# Approximate values from a learned model for possibly hypothetical materials (not first-principles results)

Calculations on Mn2CuGe2 [Pmma] with ML-r²SCAN yield a normalized volume derivative of the magnetic moment, (V/M)(dM/dV) of 1.23.
With ML-r²SCAN+U, we obtain for triclinic F₅O₇V₆ [P1, No. 1] a normalized volume derivative of the magnetic moment, (V/M)(dM/dV) of 0.18.
With ML-r²SCAN+U, we obtain for trigonal IrNiO₆Pt [P-31c, No. 163] a normalized volume derivative of the magnetic moment, (V/M)(dM/dV) of 0.33.
With ML-r²SCAN, we obtain for tetragonal Ba₂Co₂PRh₂Sn₃ [I-4, No. 82] a normalized volume derivative of the magnetic moment, (V/M)(dM/dV) of 1.91.